Estimates, from a fitted model

For each compound: ML-estimated band gap [eV]; ML-estimated bulk modulus [gigapascals]; ML-estimated characteristic Debye temperature [K]; ML-estimated heat of formation [eV/atom]
Na0.3Cu0.7SbSe2: 1.04 35.8 197 -0.37
Cu2Sn0.49Ge0.51Se3: 0.76 63 241 -0.31
CdSSb0.009Ge0.001: 2.45 60 215 -0.76
CdGdO3: 3.56 132 333 -2.54
CdS0.21Te0.79: 1.46 45.8 163 -0.55
PdLa4Ni2P5O21: 3.30 97 432 -2.85
KNb0.9Ta0.1Se2O7: 3.97 28.0 296 -1.77
CdReN2: 0.80 208 357 -0.01
MgInAlTe4: 1.92 28.3 186 -0.66
Lu0.77Nd0.23VO4 (#141): 3.64 134 401 -3.14
AsF3O4Pd3: 2.07 80 281 -1.26
NdSi3N5: 4.24 167 666 -1.44
AgHfScS4: 1.71 78 248 -1.58
Pb0.95Pd0.05In6Te10 (P3221): 0.89 23.6 149 -0.41
AgNdS2: 2.15 66 249 -1.54
SAs2: 1.77 13.3 185 -0.13
NdMnAs0.9P0.1O: 0.93 75 287 -2.05
CaH3NO5: 4.61 32.2 359 -1.27
O0.1Se0.9: 1.93 14.7 151 -0.07
Al0.69Ga0.31AgTe2: 1.84 42.8 184 -0.40
K0.62Na0.38AsSe2: 1.90 17.5 169 -0.64
CrSbS4: 1.01 37.0 268 -0.51
GePbSe3: 1.56 28.5 165 -0.41
Ag2H3C3N3O4 (P-1): 3.92 20.8 224 -0.43